## ZrNi3–GaN(000-1) interface
ML-r2SCAN results
interface energy: 1.43 J m⁻²

## TaB–ZnTe(110) interface
ML-r2SCAN results
interface energy: 2.11 J m⁻²

## LaIr5–CdSe(10-10) interface
ML-r2SCAN results
interface energy: -0.60 J m⁻²

## YSn3–CdZnTe2(110) interface
ML-r2SCAN results
interface energy: -0.09 J m⁻²

## Nb3Ir–AlSb(001) interface
ML-r2SCAN results
interface energy: 0.93 J m⁻²

## IrO2–β-Ga2O3(-201) interface
ML-r2SCAN results
interface energy: 1.56 J m⁻²

## CuGa2–Ge(100) interface
ML-r2SCAN results
interface energy: 0.73 J m⁻²

## CoPt–4H-SiC(0001) interface
ML-r2SCAN results
interface energy: 0.72 J m⁻²